Rough figures, taken from calculations and perturbed at random

- monoclinic HfO2 (P21/c), In at a site normally held by Hf and an extra H atom between lattice sites side by side: approximate HSE06 transition level above valence band (+1/0) 0.5 eV